These calculated values have been blurred a little, so none is exact

approximate HSE06 gives a Ga_Zn substitution next to a V_Zn vacancy in crystalline InGaZnO4, with Ga and Zn ordered in rows (remark: the host may rearrange around v_Zn(0)) a binding energy in the neutral charge state of 2.57 eV. approximate HSE06 gives interstitial F next to a H_i interstitial in α-quartz SiO2 (remark: F_i can rearrange into a lower defect) a pair binding energy (F_i(0) + H_i(+1) → F_i–H_i(+1)) of 0.38 eV. approximate HSE06 predicts that the Al-on-Hf substitution paired with La on the Hf sublattice at nearest-neighbour distance in Hf0.5Zr0.5O2 in hafnia's polar orthorhombic form, with Hf and Zr in alternate (001) planes (remark: the host may rearrange around Al_Hf–La_Hf(+1); the host may rearrange around La_Hf(+1)) has a binding energy of the complex formed via Al_Hf(0) + La_Hf(+1) → Al_Hf–La_Hf(+1) of 1.15 eV. approximate HSE06 predicts that one Zn atom in place of a host Al atom as a nearest neighbour of F occupying one O site in α-Al2O3 has a binding energy of the complex formed via F_O(+1) + Zn_Al(-1) → F_O–Zn_Al(0) of 1.04 eV. approximate HSE06 gives a vacancy on the N sublattice directly beside Sc substituting for Ga in wurtzite GaN a binding energy associated with Sc_Ga(0) + v_N(+3) → Sc_Ga–v_N(+3) of -0.39 eV. approximate HSE06 predicts that C on O's site next to Ta on Hf's site in baddeleyite-type HfO2 (remark: the host may rearrange around C_O–Ta_Hf(+5); C_O–Ta_Hf(+5) may not be converged) has a binding energy of the pair in charge state +5 of -0.67 eV. approximate HSE06 predicts that F on C's site next to interstitial N in 4H-SiC (remark: F_C–N_i(+2) can rearrange into a lower defect; F_C–N_i can rearrange into a lower defect; N_i can rearrange into a lower defect) has a binding energy (positive if they attract) (F_C(+2) + N_i(0) → F_C–N_i(+2)) of 3.18 eV. approximate HSE06 gives a single C atom replacing Si directly beside one H atom in an interstitial position in SiGe, ordered as zinc blende (the real alloy is random) (remark: C_Si–H_i can rearrange into a lower defect; C_Si(0) can rearrange into a lower defect) a binding energy of the neutral pair of 1.33 eV. approximate HSE06 gives an extra, interstitial oxygen atom beside tin replacing a gallium atom in beta-Ga2O3 in C2/m a binding energy for all-neutral constituents of 1.95 eV. approximate HSE06 gives a complex of N at a site normally held by P and O on the P sublattice at nearest-neighbour separation in zinc-blende InP in F-43m a stabilization energy of the pair in N_P(0) + O_P(0) → N_P–O_P(0) of 0.18 eV. approximate HSE06 predicts that a vacancy of O next to a vacancy of O in rutile GeO2 has a complex binding energy with E_F at the conduction band's bottom of 1.44 eV. approximate HSE06 predicts that a complex of a single N vacancy and the Si vacancy at nearest-neighbour separation in β-Si3N4 (remark: v_Si can rearrange into a lower defect) has a complex binding energy for total charge +2 of 4.02 eV. approximate HSE06 predicts that substitutional As on the Te sublattice paired with the Cd vacancy in zinc-blende CdTe (remark: As_Te–v_Cd(+2) can rearrange into a lower defect; As_Te–v_Cd can rearrange into a lower defect; the host may rearrange around As_Te(+1)) has a binding energy (positive if they attract) (As_Te(+1) + v_Cd(0) + h⁺ → As_Te–v_Cd(+2)) of 1.86 eV. approximate HSE06 predicts that a nearest-neighbor pair of P replacing a Si atom and Au in place of one Si atom in diamond cubic Si in Fd-3m has a complex binding energy, Au_Si(0) + P_Si(+1) → Au_Si–P_Si(+1) of 0.71 eV. approximate HSE06 predicts that a V_Ti vacancy beside substitutional Nb on the Ti sublattice in antiferrodistortive SrTiO3 (remark: sensitive to the host's soft mode; the perfect host can distort, which the reference lacks; Nb_Ti–v_Ti can rearrange into a lower defect; v_Ti can rearrange into a lower defect) has a pair binding energy for a Fermi level at the conduction band's bottom of -0.42 eV. approximate HSE06 gives a vacancy on the O site beside Zn in place of one Sn atom in rutile SnO2 a binding energy (positive if they attract) (Fermi level at mid-gap) of 2.55 eV. approximate HSE06 gives Ti on In's site next to Zn on In's site in bixbyite In2O3 in Ia-3 a binding energy (positive if they attract) (Fermi level at the conduction band's bottom) of 0.37 eV. approximate HSE06 predicts that the Al vacancy paired with the C_N substitutional defect at nearest-neighbour distance in wurtzite AlN (remark: C_N–v_Al(+2) can rearrange into a lower defect; C_N–v_Al(+2) may not be converged; C_N–v_Al can rearrange into a lower defect; v_Al can rearrange into a lower defect) has an energy gain upon C_N(+1) + v_Al(+1) → C_N–v_Al(+2) of 5.96 eV. approximate HSE06 gives the 1NN complex of the Nb_Ti substitutional defect with substitutional F on the O site in rutile TiO2 in P42/mnm (remark: sensitive to the host's soft mode) a defect-pair binding energy for F_O(+1) + Nb_Ti(+1) → F_O–Nb_Ti(+2) of 0 eV. approximate HSE06 gives a H_i interstitial beside a vacant Ga site in zinc-blende GaP (remark: v_Ga can rearrange into a lower defect) a binding energy (positive if they attract) (between neutral defects) of 3.49 eV. approximate HSE06 gives Ti at a site normally held by Hf and the Y-on-Hf substitution side by side in HfSiO4 in I41/amd a reaction energy gain for Ti_Hf(-2) + Y_Hf(-1) → Ti_Hf–Y_Hf(-3) of -0.98 eV. approximate HSE06 predicts that the V_F-H_i pair in fluorite CaF2 has an equilibrium binding energy at mid-gap of -0.12 eV. approximate HSE06 gives the Mg-on-Zr substitution adjacent to a vacancy on the O sublattice in monoclinic ZrO2 in P21/c (remark: the host may rearrange around Mg_Zr–v_O(+2)) a binding energy (positive if they attract) (Mg_Zr(0) + v_O(+2) → Mg_Zr–v_O(+2)) of 0.22 eV. approximate HSE06 gives the Zr_Y substitutional defect directly beside one Si atom in place of a host Y atom in bixbyite Y2O3 a binding energy of the -2 complex of 0.68 eV.